Values estimated by a neural network for known or invented materials:

[ML-r²SCAN+rVV10 shifted to the HSE06 gap] monoclinic LiPrCaTe3 [P21/m]: direct absorption coefficient at 589 nm = 1.2 per μm
[ML-DFT-r2SCAN] monoclinic Ga5Ce [P21/m]: Young's modulus = 94 GPa
[ML-r²SCAN+rVV10 and r²SCAN] monoclinic Cd3MgI2Br6 [Cm]: electron polaron binding energy = 34 meV
[ML-DFT-r2SCAN] CsNO3 [Pnma]: elastic modulus c66 = 8.2 GPa
[ML-r²SCAN+rVV10] monoclinic AlCaTe4 [P2/m]: elastic modulus c11 = 52 GPa
[ML-DFT-r2SCAN] trigonal Ru2Cu2Co3In4 [P3]: minimum plasma energy ħω_p = 2.30 eV
[ML-DFT-r2SCAN] Cs2PtF4 [Cmce]: predicted minimum vertical gap between the valence and conduction bands = 2.51 eV
[ML-r²SCAN+U] orthorhombic YGd3O7 [Pmn21]: hole effective mass along the c axis = 3.9 m_e